Machine-learning estimates, not calculations

[surrogate HSE06] 3C-SiC [F-43m], Sb on C's site next to Ta on C's site: pairing energy (energy cost of separating the pair) for (Sb_{C}-Ta_{C})³⁺ from Sb_{C}⁺ + Ta_{C}²⁺ = -0.48 eV
[ML-HSE06] HfZrO4 [Pc], C on Hf's site next to La on Zr's site, an ordered alloy: pairing energy (energy cost of separating the pair) for (C_{Hf}-La_{Zr})⁺ from C_{Hf}⁺ + La_{Zr}⁰ = 1.31 eV
[estimated HSE06] polar orthorhombic hafnium oxide [Pca21], complex formed by hafnium-site lutetium and hafnium-site sodium: pairing energy (energy cost of separating the pair) for (Lu_{Hf}-Na_{Hf})⁴⁻ from Lu_{Hf}⁻ + Na_{Hf}³⁻ = -0.42 eV
[ML-HSE06] silicon-I, complex formed by a substitutional platinum dopant and a native silicon interstitial: pairing energy (energy cost of separating the pair) for (Pt_{Si}-Si_{i})⁻ from Pt_{Si}⁻ + Si_{i}⁰ = 2.42 eV
[ML-HSE06] zincite (zinc oxide), complex formed by zinc-site cadmium and zinc-site niobium: pairing energy (energy cost of separating the pair) for Fermi level at the conduction band minimum = 0.14 eV
[ML-HSE06] zincblende boron nitride, complex formed by boron-site manganese and boron-site yttrium: pairing energy (energy cost of separating the pair) for (Mn_{B}-Y_{B})²⁺ from Mn_{B}²⁺ + Y_{B}⁰ = 0.67 eV
[surrogate HSE06] cubic gallium arsenide, complex formed by gallium-site phosphorus and arsenic-site tellurium: pairing energy (energy cost of separating the pair) for (P_{Ga}-Te_{As})³⁺ from P_{Ga}²⁺ + Te_{As}⁺ = -0.96 eV
[surrogate HSE06] zincblende cadmium telluride [F-43m], complex formed by tellurium-site phosphorus and interstitial copper: pairing energy (energy cost of separating the pair) for neutral defects = 2.12 eV